Surrogate-model predictions

Compound	Theory	Remark	Work of separation [J/m2]
Pm-3m VIr3(100) on Fm-3m Cu(111)	ML-estimated r2SCAN+rVV10	-	4.4
SiO2(101) (I-42d)/cubic BeS(110) interface	ML-estimated r2SCAN+rVV10	-	1.8
Pnnm CuSe2(101) on P6/mmm AlB2(10-11)	ML-estimated r2SCAN+rVV10	-	1.5
cubic Pd3Sn(100)/2H-AgAlO2(10-10) interface	ML-estimated r2SCAN+rVV10	this method failed a lab check: work of separation	1.3
CrB-type TaB(111)/rhombohedral BaSnF6(10-10) interface	ML-estimated r2SCAN+rVV10	this method failed a lab check: work of separation	1.5
α-BaCu2S2(101)/tetragonal BaTe3(100) interface	ML-estimated r2SCAN+rVV10	-	0.6
P6/mmm NbAu2(10-10) on Pnma PdGe(011)	ML-estimated r2SCAN+rVV10	-	3.4
P-421c Pd4Se(001) on Pm-3m YAg(100)	ML-estimated r2SCAN+rVV10	-	4.9
L10 NbIr(110)/hexagonal La(0001) interface	ML-estimated r2SCAN+rVV10	-	3.1
hexagonal Mo2GaC(10-10)/CsCl-type PrHg(110) interface	ML-estimated r2SCAN+rVV10	-	2
Fd-3m YIr2(110) on P6/mmm BaAg5(11-21)	ML-estimated r2SCAN+rVV10	-	2.6
P63/mmc Lu(0001) on P63/mmc K3Bi(10-10)	ML-estimated r2SCAN+rVV10	this method failed a lab check: work of separation	0.7
monoclinic Ni5Ge3(100)/orthorhombic Nb2B3(010) interface	ML-estimated r2SCAN+rVV10	-	4.7
1T-PtTe2(0001)/orthorhombic W2C(101) interface	ML-estimated r2SCAN+rVV10	-	2.2
orthorhombic Fe3Al2Si4(001)/cubic BaSe(100) interface	ML-estimated r2SCAN+rVV10	this method failed a lab check: work of separation	1
bcc Cs(111)/fcc Ni(111) interface	ML-estimated r2SCAN+rVV10	-	0.9
P-31c Ti3O(0001) on Pm-3m AuZn(100)	ML-estimated r2SCAN+rVV10	-	3.8
cubic YP(100)/α-NdB3O6(10-1) interface	ML-estimated r2SCAN+rVV10	this method failed a lab check: work of separation	0.7
rhombohedral Ni3S2(21-31)/hexagonal La(0001) interface	ML-estimated r2SCAN+rVV10	-	2.8
pyrite-type PdSb2(100)/rhombohedral NaRhO2(10-14) interface	ML-estimated r2SCAN+rVV10	this method failed a lab check: work of separation	1.1
D03 Fe3Si(111)/scheelite-type SrZnF4(112) interface	ML-estimated r2SCAN+rVV10	this method failed a lab check: work of separation	1.7
orthorhombic Cu2GeTe3(010)/hexagonal SrCuAs(10-12) interface	ML-estimated r2SCAN+rVV10	this method failed a lab check: work of separation	1.1
Fm-3m TiC(100) on I4/mmm Ca4As2O(001)	ML-estimated r2SCAN+rVV10	this method failed a lab check: work of separation	0.8
F-43m TmNiSb(100) on I4/mmm Sr2TiO4(001)	ML-estimated r2SCAN+rVV10	-	1.2
A-type Nd2O3(0001)/cubic BAs(110) interface	ML-estimated r2SCAN+rVV10	-	1.3
cubic TaIr3(100)/cubic ZnS(110) interface	ML-estimated r2SCAN+rVV10	this method failed a lab check: work of separation	2.4
tetragonal ScPO4(110)/rhombohedral La4Ti3O12(01-12) interface	ML-estimated r2SCAN+rVV10	-	0.9
Cmcm Ta3N5(001) on I4/mmm RbAgO(101)	ML-estimated r2SCAN+rVV10	-	1.2
MoSi2-type TaNi2(110)/hexagonal YCu5(10-10) interface	ML-estimated r2SCAN+rVV10	-	3.4
P4/mbm Ta3B2(110) on Imma Zn2SnO4(100) [spinel (110)]	ML-estimated r2SCAN+rVV10	this method failed a lab check: work of separation	3.5
orthorhombic LaYO3(100)/monoclinic As2S3(010) interface	ML-estimated r2SCAN+rVV10	-	0.6
cubic InP(100)/orthorhombic BaTiO3(100) interface	ML-estimated r2SCAN+rVV10	-	1.2